Estimates from a network trained on simulations (not simulated directly).

With ML-HSE06, we obtain for P on the Si site in CdIn2SiP4 (I-42m) (remark: further charges may be stable) a donor level (+/0) above E_v of 1.79 eV.

Calculations on Se on the Rb site in Rb2HgSe (Fm-3m) with ML-HSE06 (remark: further charges may be stable) yield a donor level (+/0) above E_v of 0.83 eV.

With ML-r²SCAN with HSE06 band edges, we obtain for an As atom occupying a Ge lattice site in Ge3N4 (Fd-3m) (remark: further charges may be stable) a donor level (+/0) above E_v of 3.27 eV.

With ML-HSE06, we obtain for a Cl atom occupying an O lattice site in Sr3WO6 (R-3) (remark: further charges may be stable) a donor level (+/0) above E_v of 3.79 eV.

With ML-r²SCAN with HSE06 band edges, we obtain for interstitial O in YAl2O3N (Cmcm) (remark: further charges may be stable) a donor level (+/0) above E_v of 0.75 eV.

Calculations on a Ni atom occupying a Cu lattice site in tetragonal chalcocite (Cu2S) with ML-r²SCAN with HSE06 band edges (remark: further charges may be stable) yield a donor level (+/0) above E_v of 0.50 eV.

With ML-HSE06, we obtain for a Cl atom occupying an O lattice site in PdGeO4 (C2/m) (remark: further charges may be stable) a donor level (+/0) above E_v of 2.14 eV.

Calculations on In vacancy in AgBe2InTe4 (I-42m) with ML-r²SCAN+rVV10 with HSE06 band edges (remark: further charges may be stable) yield a donor level (+/0) above E_v of 0.16 eV.